Estimated by a model fitted to DFT

With ML-predicted HSE06, we obtain for Lu hopping via vacancies in ZnSe [F-43m] (zinc-blende, on Zn's site, paired with a vacancy of Zn, charge -1) an energy barrier for diffusion (excluding formation) of 1.62 eV. With surrogate r2SCAN, we obtain for Se atom at an interstitial site with charge -2 in SiO2 (α-quartz) a diffusion barrier of 0.6 eV. Calculations on C hopping via vacancies in La2O3 [P-3m1] (hexagonal, on O's site, paired with a vacancy of O, charge +2) with surrogate r2SCAN yield a hopping barrier for long-range diffusion of 0.98 eV. Calculations on substitutional B on the Mo sublattice paired with C in place of one S atom in 2H-MoS2 [P63/mmc] with estimated HSE06 (remark: shallow levels aren't counted) yield a distance of the 0/-1 level below the conduction band of 1 eV. Calculations on Mo atom at an interstitial site [+4] in Sc2O3 [Ia-3] (bixbyite) with ML-estimated HSE06 yield a kinetic barrier to long-range diffusion of 2.25 eV. With ML-predicted HSE06, we obtain for C in place of one Al atom next to a Si atom occupying an O site in sapphire (Al2O3) a fixed-charge binding energy for C_Al(0) + Si_O(-1) → C_Al–Si_O(-1) of 5.15 eV. Calculations on migration of interstitial hafnium in Cu2O [Pn-3m] (cuprite, charge +3) with ML-HSE06 yield a long-range migration barrier of 0.9 eV. With ML-predicted HSE06, we obtain for Zn on B's site next to interstitial Ni in h-BN [P63/mmc] a binding energy associated with Zn_B(-1) + Ni_i(+1) → Zn_B–Ni_i(0) of 1.96 eV. Calculations on Sr at a site normally held by In with a single Cd atom replacing In as its nearest neighbour in bixbyite In2O3 with ML-estimated HSE06 yield a binding energy (positive if they attract) (Cd_In(+1) + Sr_In(0) → Cd_In–Sr_In(+1)) of 0.79 eV. With surrogate HSE06, we obtain for As on the N site paired with C substituting for N in wurtzite AlN [P63mc] (remark: shallow levels aren't counted) a transition level above valence band (+4/+3) of 0.09 eV. With surrogate HSE06, we obtain for phosphorus at an oxygen site beside an indium atom occupying a zirconium site in baddeleyite (ZrO2) (remark: shallow levels aren't counted) a ε(+6/+4) measured down from the conduction band edge of 3.75 eV. Calculations on N in place of one O atom next to Re in place of one Hf atom in monoclinic HfO2 [P21/c] with ML-predicted HSE06 yield a pair binding energy (N_O(+4) + Re_Hf(+3) → N_O–Re_Hf(+7)) of -2.28 eV. With surrogate HSE06, we obtain for the Mg-on-Ga substitution adjacent to Ga on the As sublattice in zinc-blende GaAs (remark: shallow levels aren't counted) a +1/0 level, VBM-referenced of 0.13 eV. With surrogate HSE06, we obtain for a complex of substitutional Cd on the Zr sublattice and an In_Zr substitution in zircon, ZrSiO4 a binding energy of the pair in charge state -1 of 0.22 eV. Calculations on substitutional P on the N sublattice next to a Co interstitial in α-GaN with ML-HSE06 (remark: shallow levels aren't counted) yield a ε(+3/+2) above the valence band maximum of 0.33 eV. Calculations on interstitial Cu next to the Mn_i defect in zinc-blende AlAs with estimated HSE06 (remark: shallow levels aren't counted) yield a +1/0 ionization level above the VBM of 1.63 eV.